Machine-learning estimates, not calculations

[ML-estimated r2SCAN+rVV10] Cmcm YSi(010) on top of I-42d CuInS2(103) (remark: this method failed a lab check: work of separation): work of separation = 2.06 J/m²
[ML-estimated r2SCAN+rVV10] Pnma Ni3B(011) on top of Pbcn MgNb2O6(110) (remark: this method failed a lab check: work of separation): work of separation = 1.66 J/m²
[ML-estimated r2SCAN+rVV10] Pa-3 CuS2(110) on top of Fm-3m Li2Se(110) (remark: this method failed a lab check: work of separation): work of separation = 0.96 J/m²
[ML-estimated r2SCAN+rVV10] Pm-3m YbIn(100) on I41/a CaMoO4(001) (remark: this method failed a lab check: work of separation): work of separation = 1.63 J/m²
[ML-estimated r2SCAN+rVV10] Pm-3m NbRh3(100) on top of P-3m1 Ta2C(0001): work of separation = 6.15 J/m²
[ML-estimated r2SCAN+rVV10] Fm-3m ScSb(100) on top of R-3m PtTe(0001): work of separation = 0.53 J/m²
[ML-estimated r2SCAN+rVV10] Pm-3m ScRh3(110) on Pm-3m HfRu(111): work of separation = 5.03 J/m²
[ML-estimated r2SCAN+rVV10] Pnma Ir2Si(010) on Fm-3m Rh2P(110): work of separation = 3.85 J/m²
[ML-estimated r2SCAN+rVV10] P4/nmm AgLaOS(001) on top of Cmc21 Cs2Se3(010): work of separation = 0.91 J/m²
[ML-estimated r2SCAN+rVV10] R-3m PtCoO2(01-12) on top of P63/mmc Cr2AlC(10-10): work of separation = 2.53 J/m²
[ML-estimated r2SCAN+rVV10] Pbam Y4C5(010) on top of I41/a CaZnF4(112) (remark: this method failed a lab check: work of separation): work of separation = 1.72 J/m²
[ML-estimated r2SCAN+rVV10] I-42m Ag2ZnSnS4(001) on I-42m Cu2CdSnS4(001): work of separation = 0.98 J/m²
[ML-estimated r2SCAN+rVV10] P4/mbm Ta3B2(110) on top of P4/mmm PdHg(101): work of separation = 3.57 J/m²
[ML-estimated r2SCAN+rVV10] P63/mcm Zr5Al3C(0001) on top of Pm-3m TiRu(111): work of separation = 4.38 J/m²
[ML-estimated r2SCAN+rVV10] P63/mcm Hf5Ge3(10-10) on top of I-42d ZnGeP2(110) (remark: this method failed a lab check: work of separation): work of separation = 2.97 J/m²
[ML-estimated r2SCAN+rVV10] P4/mmm Ca3BN3(110) on R-3m Ba3P2O8(0001): work of separation = 0.63 J/m²